Estimated by a model fitted to DFT

monoclinic Ga2O3, nearest-neighbor C_O–Ge_Ga pair
functional: estimated HSE
Eb (> 0 is attractive) for neutral pair from neutral constituents: 1.39 eV

beta-Si3N4, nearest-neighbor V_N–V_N pair
functional: ML-predicted HSE
Eb (> 0 is attractive) for neutral pair from neutral constituents: 1.67 eV

alpha-Ge, nearest-neighbor N_Ge–F_i pair
functional: ML-predicted HSE
Eb (> 0 is attractive) for (N_Ge–F_i)^{0} formed from N_Ge^{1+} + F_i^{1-}: 1.13 eV

zincblende InP (F-43m), nearest-neighbor Al_In–Se_P pair
functional: surrogate HSE
Eb (> 0 is attractive) for (Al_In–Se_P)^{1+} formed from Al_In^{0} + Se_P^{1+}: -0.05 eV

corundum (Al2O3), nearest-neighbor Be_Al–C_i pair
functional: ML-estimated HSE
Eb (> 0 is attractive) for (Be_Al–C_i)^{3-} formed from Be_Al^{1-} + C_i^{2-}: -0.38 eV

alpha-quartz GeO2, nearest-neighbor Ca_Ge–P_Ge pair
functional: ML-estimated HSE
Eb (> 0 is attractive) for neutral pair from neutral constituents: 4.86 eV

ordered Hf0.5Zr0.5O2 (Pc), nearest-neighbor Be_Zr–Ta_Hf pair, an ordered alloy
functional: estimated HSE
Eb (> 0 is attractive) for (Be_Zr–Ta_Hf)^{3-} formed from Be_Zr^{2-} + Ta_Hf^{1-}: 0.02 eV

wurtzite GaN (P63mc), nearest-neighbor Na_Ga–Mn_i pair
functional: estimated HSE
Eb (> 0 is attractive) for (Na_Ga–Mn_i)^{1+} formed from Na_Ga^{1-} + Mn_i^{2+}: 3.32 eV

quartz (SiO2) (P3221), nearest-neighbor V_O–Cu_i pair
functional: ML-HSE
Eb (> 0 is attractive) for neutral pair from neutral constituents: 1.78 eV

tetragonal SnO, nearest-neighbor Cd_Sn–Na_Sn pair
functional: surrogate HSE
Eb (> 0 is attractive) for Fermi energy at the conduction band edge: -0.26 eV

monoclinic ZrO2 (P21/c), nearest-neighbor Li_Zr–Y_Zr pair
functional: ML-estimated HSE
Eb (> 0 is attractive) for neutral pair from neutral constituents: 1.25 eV

bixbyite In2O3 (Ia-3), nearest-neighbor Cu_In–Mn_In pair
functional: ML-estimated HSE
Eb (> 0 is attractive) for (Cu_In–Mn_In)^{2-} formed from Cu_In^{2-} + Mn_In^{0}: 0.14 eV

zinc-blende GaAs (F-43m), P on As's site next to W on Ga's site
functional: surrogate HSE
Eb (> 0 is attractive) for neutral pair from neutral constituents: 0.24 eV

diamond cubic Si (Fd-3m), Ag on Si's site next to Sb on Si's site
functional: estimated HSE
Eb (> 0 is attractive) for (Ag_Si–Sb_Si)^{1-} formed from Ag_Si^{2-} + Sb_Si^{1+}: 1.09 eV

Cu2O (Pn-3m), nearest-neighbor Mn_Cu–Te_O pair
functional: ML-HSE
Eb (> 0 is attractive) for neutral pair from neutral constituents: 0.39 eV

zincite (ZnO), nearest-neighbor Ca_Zn–Ca_Zn pair
functional: estimated HSE
Eb (> 0 is attractive) for neutral pair from neutral constituents: -0.08 eV

h-BN (P63/mmc), nearest-neighbor Re_B–Ta_B pair
functional: ML-predicted HSE
Eb (> 0 is attractive) for (Re_B–Ta_B)^{0} formed from Re_B^{0} + Ta_B^{0}: 1.69 eV

cubic yttrium oxide (Ia-3, no. 206), pair made of Mn at the Y position and N at the O position
functional: ML-estimated HSE
Eb (> 0 is attractive) for Fermi energy at the conduction band edge: -0.33 eV

rhombohedral LaAlO3 (R-3c), nearest-neighbor Ba_La–Be_Al pair
functional: surrogate HSE
Eb (> 0 is attractive) for Fermi energy at mid-gap: -0.07 eV

wurtzite AlN (P63mc), nearest-neighbor As_N–As_N pair
functional: ML-HSE
Eb (> 0 is attractive) for Fermi energy at mid-gap: 0.03 eV

tetragonal SrTiO3 (I4/mcm), nearest-neighbor Fe_Ti–Lu_Ti pair
functional: estimated HSE
Eb (> 0 is attractive) for (Fe_Ti–Lu_Ti)^{3-} formed from Fe_Ti^{2-} + Lu_Ti^{1-}: -0.18 eV

4H-SiC (P63mc), nearest-neighbor P_Si–Sr_C pair
functional: ML-estimated HSE
Eb (> 0 is attractive) for (P_Si–Sr_C)^{1-} formed from P_Si^{1+} + Sr_C^{2-}: 2.05 eV

monoclinic HfO2 (P21/c), interstitial Cu next to interstitial Li
functional: ML-estimated HSE
Eb (> 0 is attractive) for (Cu_i–Li_i)^{4+} formed from Cu_i^{3+} + Li_i^{1+}: -0.4 eV

sinoite (Si2N2O), nearest-neighbor C_N–Cl_N pair
functional: surrogate HSE
Eb (> 0 is attractive) for Fermi energy at mid-gap: 1.89 eV

zinc-blende GaSb (F-43m), Zr on Ga's site next to a vacancy of Ga
functional: ML-estimated HSE
Eb (> 0 is attractive) for (Zr_Ga–V_Ga)^{1-} formed from Zr_Ga^{1+} + V_Ga^{2-}: 0.62 eV

HfSiO4 (I41/amd), nearest-neighbor Cu_Si–Y_Hf pair
functional: ML-predicted HSE
Eb (> 0 is attractive) for neutral pair from neutral constituents: 0.81 eV

cubic Sc2O3 (Ia-3), nearest-neighbor Cl_O–N_O pair
functional: ML-predicted HSE
Eb (> 0 is attractive) for neutral pair from neutral constituents: 3.43 eV

zincblende Si0.5Ge0.5, nearest-neighbor C_Ge–P_Si pair, an ordered alloy
functional: surrogate HSE
Eb (> 0 is attractive) for (C_Ge–P_Si)^{1+} formed from C_Ge^{0} + P_Si^{1+}: -0.37 eV

2H-WS2 (P63/mmc), Mg on W's site next to P on S's site
functional: surrogate HSE
Eb (> 0 is attractive) for neutral pair from neutral constituents: 1.04 eV

rutile (TiO2), nearest-neighbor Cl_O–P_Ti pair
functional: surrogate HSE
Eb (> 0 is attractive) for (Cl_O–P_Ti)^{4+} formed from Cl_O^{3+} + P_Ti^{1+}: 0.37 eV

zircon (ZrSiO4), nearest-neighbor N_O–Ta_Zr pair
functional: ML-HSE
Eb (> 0 is attractive) for (N_O–Ta_Zr)^{1-} formed from N_O^{1-} + Ta_Zr^{0}: 0.34 eV